Estimates for ideal, clean interfaces

a Cd(0001)/MgPd(111) stack was studied in ML-predicted r2SCAN+rVV10, where its work of separation equals 2.2 J/m2.
Within ML-predicted r2SCAN+rVV10, the Cu3Au(111)/HfO2(101) (tetragonal zirconia type) interface (remark: this method failed a lab check: a work of adhesion's change between two substrates) is found to have a work of separation of 0.8 J/m2.
Within ML-predicted r2SCAN+rVV10, a Ba4Sb2O(101)/CdAs2(100) stack is found to have a work of separation of 1 J/m2.
Fd-3m HfW2(110) on I4/mmm Y2BiO2(001) was studied in ML-predicted r2SCAN+rVV10, where its work of separation equals 3.1 J/m2.
a PbS(100)/Zn2SnO4(010) [spinel (110)] stack was studied in ML-predicted r2SCAN+rVV10, where its work of separation equals 1.1 J/m2.
a LaYO3(001)/Pb2OClF(001) stack was studied in ML-predicted r2SCAN+rVV10, where its work of separation equals 0.9 J/m2.
a BeS(110)/K2PtCl6(110) stack was studied in ML-predicted r2SCAN+rVV10, where its work of separation equals 0.4 J/m2.
Within ML-predicted r2SCAN+rVV10, P63/mmc Be(0001) on Pm-3m ZrRh3(100) is found to have a work of separation of 4.8 J/m2.
Within ML-predicted r2SCAN+rVV10, an InTe(110)/LaMg2(111) stack is found to have a work of separation of 1.9 J/m2.
a Mg(0001)/BaCu2Se2(101) stack was studied in ML-predicted r2SCAN+rVV10 (remark: this method failed a lab check: work of separation), where its work of separation equals 1.1 J/m2.
Fm-3m Au(111) on Pm-3m PdCu3(100) was studied in ML-predicted r2SCAN+rVV10, where its work of separation equals 3.2 J/m2.
an InN(10-10)/Sr2PdO3(001) stack was studied in ML-predicted r2SCAN+rVV10, where its work of separation equals 1.2 J/m2.
a Ta2C(0001)/Mo2C(010) stack was studied in ML-predicted r2SCAN+rVV10, where its work of separation equals 5.3 J/m2.
Within ML-predicted r2SCAN+rVV10, a Li2PdO2(001)/Cu2GeS3(010) stack is found to have a work of separation of 0.6 J/m2.
Within ML-predicted r2SCAN+rVV10, Pm-3m SrHg(100) on Fm-3m KCl(100) (remark: this method failed a lab check: work of separation) is found to have a work of separation of 0.2 J/m2.
Im-3m Fe(111) on P63/mmc Ta2AlC(0001) was studied in ML-predicted r2SCAN+rVV10, where its work of separation equals 4.6 J/m2.